Estimates for ideal, clean interfaces

Within estimated r2SCAN+rVV10, ZnSe(110) [F-43m] covered by Nb2O5(100) [C2/c] is found to have a work of separation of 0.45 J m⁻².
CoSi(100) [P2_13] covered by BaAg2(121) [Imma] was studied in estimated r2SCAN+rVV10, where its work of separation equals 2.02 J m⁻².
MoC(10-10) [P-6m2] covered by PdCoO2(01-12) [R-3m] was studied in estimated r2SCAN+rVV10, where its work of separation equals 2.83 J m⁻².
Within estimated r2SCAN+rVV10, Ti2GaN(0001) [P6_3/mmc] covered by NbIr3(111) [Pm-3m] is found to have a work of separation of 5.83 J m⁻².